# Estimates from a network trained on simulations for real and hypothetical materials

- SrSc<sub>6</sub>Zn<sub>10</sub>CoAg<sub>5</sub> in P-1: ML-DFT (r2SCAN) states at the Fermi level 0.541 per eV per atom
- MnCo<sub>4</sub>Mg in F-43m: ML-DFT (r2SCAN) states at the Fermi level 0.80 per eV per atom
- ScMgAl<sub>2</sub> in P4/mmm: ML-DFT (r2SCAN) states at the Fermi level 0.292 per eV per atom
- Ta<sub>6</sub>InAu in P-6m2: ML-DFT (r2SCAN) states at the Fermi level 0.90 per eV per atom